Yes — the room-temperature ML-estimated forbidden gap of Ba$_{7}$H$_{12}$Cl$_{2}$ is 3.9 electron volts. Yes — the room-temperature ML-estimated forbidden gap of RbPSe$_{2}$ is 1.9 electron volts. Yes — the room-temperature ML-estimated forbidden gap of Ge0.1Si0.9C is 3.1 electron volts. Yes — the room-temperature ML-estimated forbidden gap of LiZnAsS$_{4}$ is 2.6 electron volts.